formula & method & remark & electron barrier [eV] \\
\hline
ZrNi$_{3}$ contact on α-Ga$_{2}$O$_{3}$(0001) & ML-r2SCAN with HSE06 band edges & this method failed a lab check & 0.3 \\
AuSn contact on GaN(000-1) & ML-r2SCAN with HSE06 band edges & this method failed a lab check & 1.3 \\